Compound & Symmetry & System & Theory & Remark & Result \\
\hline
Ba2FeNbO6 & R-3m & neutral Nb vacancy, Nb-rich & ML-r2SCAN+U & - & ΔE_f 13.61 eV \\
amorphous Ta0.9B0.1O2.4 on monolayer MoS2 & - & - & ML-r2SCAN with hybrid band edges & a learned potential made the glass; this method failed a lab check & CBO (Ta0.9B0.1O2.4 minus MoS2) 1.10 eV \\
rhombohedral calcium uranium oxide Ca3UO6 & R-3 & - & ML-r2SCAN, quasi-harmonic to first order & - & r2SCAN-calculated average linear thermal expansivity at T = 300 K 8.7 ppm/K \\
In0.1875Al0.125Ga0.6875As–Ga0.1875Al0.8125As heterointerface on InP(110) & - & - & ML-HSE06 + spin-orbit coupling & this method failed a lab check & VBO (In0.1875Al0.125Ga0.6875As relative to Al0.8125Ga0.1875As) 0.32 eV \\
rhombohedral Si17C18 & R3 & Si vacancy (V_Si) & ML-r2SCAN with HSE06 band edges & further charges may be stable & ε(0/1-) − E_v 1.42 eV \\
tetragonal Ti3In4 intermetallic & I4/mmm & In_Ti + Ti_In antisite pair, charge: 0 & ML-DFT (r2SCAN) & - & formation energy of a pair of neighbouring anti-site defects 1.36 eV \\
RhIrAs & P4/nmm & (102) surface & ML-DFT (r2SCAN) & - & work function 4.88 eV \\
monoclinic lithium zirconium oxide Li2Zr3O7 & P2_1/m & - & ML-hybrid DFT (HSE06) & - & ε_∞ 3.76 \\
Fm-3m MgO(100) on R-3m RbPrSe2(0001) & - & - & ML-r2SCAN+rVV10 with HSE06 band edges & 4f levels left out & VBO (MgO relative to RbPrSe2) -4.01 eV \\
tetragonal RbIO4 & I4_1/a & N dopant on an O site (N_O) & ML-r2SCAN with HSE06 band edges & further charges may be stable & ε(1+/0) − E_v 2.39 eV \\
tetragonal CdSiSb2 & I-42d & Sm dopant on a Cd site (Sm_Cd) & ML-hybrid DFT (HSE06) & further charges may be stable; 4f levels left out & ε(1+/0) − E_v 0.87 eV \\
amorphous K94Si6 oxynitride with 44% N & - & - & ML-r2SCAN+rVV10 & a learned potential made the glass & density 3.00 g cm⁻³ \\